Estimates for ideal, clean interfaces

Calculations on a tetragonal In(110)/cubic ScSe(100) stack with ML-estimated r2SCAN+rVV10 yield a work of separation of 0.89 J m-2.
Calculations on a cubic BaNbO$_3$(110)/cubic Ni$_3$Ge(110) stack with ML-estimated r2SCAN+rVV10 yield a work of separation of 1.9 J m-2.
With ML-estimated r2SCAN+rVV10, we obtain for a cubic VTc(110)/tetragonal CrO$_2$(101) stack a work of separation of 3.93 J m-2.
With ML-estimated r2SCAN+rVV10, we obtain for Fm-3m PbF2(110) on I-42m Cu2CdGeSe4(001) a work of separation of 0.32 J m-2.
Calculations on a tetragonal Pa(110)/hexagonal La(0001) stack with ML-estimated r2SCAN+rVV10 yield a work of separation of 2.45 J m-2.
With ML-estimated r2SCAN+rVV10, we obtain for Pm-3n Nb3Sn(111) on F-43m AlP(111)A (remark: this method failed a lab check: work of separation) a work of separation of 3.11 J m-2.
Calculations on Fm-3m Cs2TeCl6(110) on Fm-3m GeTe(111) with ML-estimated r2SCAN+rVV10 yield a work of separation of 0.25 J m-2.
With ML-estimated r2SCAN+rVV10, we obtain for a rhombohedral Pd$_{20}$Te$_7$(01$\bar{1}$2)/orthorhombic TiB(101) stack a work of separation of 4.14 J m-2.
Calculations on a hexagonal Re(10$\bar{1}$0)/cubic NiAl(110) stack with ML-estimated r2SCAN+rVV10 yield a work of separation of 3.97 J m-2.
Calculations on a cubic NbC(100)/trigonal SrMg$_2$As$_2$(0001) stack with ML-estimated r2SCAN+rVV10 (remark: this method failed a lab check: work of separation) yield a work of separation of 0.93 J m-2.
With ML-estimated r2SCAN+rVV10, we obtain for a cubic LaPb$_3$(110)/cubic Mo(100) stack a work of separation of 2.84 J m-2.
With ML-estimated r2SCAN+rVV10, we obtain for a cubic Na(100)/tetragonal La$_2$O$_2$Te(103) stack (remark: this method failed a lab check: work of separation) a work of separation of 0.47 J m-2.
With ML-estimated r2SCAN+rVV10, we obtain for a rhombohedral PtCoO$_2$(01$\bar{1}$2)/tetragonal Ta$_4$N$_5$(100) stack a work of separation of 2.4 J m-2.
With ML-estimated r2SCAN+rVV10, we obtain for a cubic ScNi$_2$(111)/cubic Nb$_3$Ge(111) stack a work of separation of 4.02 J m-2.
With ML-estimated r2SCAN+rVV10, we obtain for a cubic NiMnSb(100)/TiSi$_2$(001) [Fddd] stack a work of separation of 3.32 J m-2.
With ML-estimated r2SCAN+rVV10, we obtain for P4/mmm FePt(100) on Cmce BaSiN2(010) (remark: this method failed a lab check: work of separation) a work of separation of 0.75 J m-2.
With ML-estimated r2SCAN+rVV10, we obtain for a Na(110) coating on Nb$_2$C(0001) (anti-CdI2 type) (remark: this method has passed no lab check, and failed one on pairs that react) a work of separation of 1.41 J m-2.
With ML-estimated r2SCAN+rVV10, we obtain for P63/mmc Tc(10-11) on I4/m Nb5Se4(100) a work of separation of 2.01 J m-2.
With ML-estimated r2SCAN+rVV10, we obtain for a tetragonal Mo$_5$Si$_3$(110)/tetragonal Mn$_2$Au(110) stack a work of separation of 3.27 J m-2.
Calculations on a tetragonal Ti$_2$N(210)/monoclinic Pt$_6$Si$_5$(001) stack with ML-estimated r2SCAN+rVV10 yield a work of separation of 4.03 J m-2.
With ML-estimated r2SCAN+rVV10, we obtain for an Os(0001) coating on AlPO$_4$(10$\bar{1}$2) (berlinite type) (remark: this method failed a lab check: a work of adhesion's change between two substrates) a work of separation of 1.03 J m-2.
With ML-estimated r2SCAN+rVV10, we obtain for a hexagonal AlN(0001)B/SiC(111)A [F$\bar{4}$3m] stack a work of separation of 7.13 J m-2.
Calculations on a tetragonal TiAl$_3$(112)/cubic K$_3$OI(100) stack with ML-estimated r2SCAN+rVV10 (remark: this method failed a lab check: work of separation) yield a work of separation of 1.86 J m-2.
Calculations on a cubic MgPd(110)/cubic CoSi$_2$(111) stack with ML-estimated r2SCAN+rVV10 yield a work of separation of 2.65 J m-2.